Machine-learning estimates for real and hypothetical materials (not simulated directly):

With ML-r2SCAN, we obtain for Sr3Si6As2P4 (P-1) a bulk modulus B of 57 GPa.
Calculations on the (20-1) surface of Fe7Al8 (C2/m) with ML-r2SCAN yield a workfunction of 4.29 eV.